Estimated by a model fitted to DFT

At the ML-predicted DFT-HSE06 level, substitutional W on the Hf site paired with substitutional C on the O site (W_Hf–C_O) in m-hafnia (remark: shallow levels aren't counted) shows an E_c − ε(4+/0) of 3.35 eV.